MgS (100) [Fm3̄m]/ZnTe (100) [F4̄3m] heterostructure; ML-r2SCAN+rVV10 with HSE06 band edges; valence offset (film less substrate): -1.81 eV
Zr (0001) coating on WO₃ (001); ML-r2SCAN+rVV10 with HSE06 band edges; electron barrier: 0.06 eV